compound & space group & functional & formation energy [eV per atom] \\
\hline
cubic Ag2F7Ni2 & Fd-3m, cubic & ML-r2SCAN+U+rVV10 & -1.78 \\